Estimates from a network trained on simulations for possibly hypothetical materials.

| Formula | Symmetry | System | Theory | Defect formation enthalpy ΔH_f [eV] |
|---|---|---|---|---|
| rhombohedral SnSc2Se4 | R-3m, no. 166 | neutral Se vacancy (V_Se), Se-rich conditions | ML-DFT-r2SCAN | 3.08 |
| Cs4PtPb3S7 | Pm | neutral S vacancy, S-rich | ML-DFT-r2SCAN | 1.41 |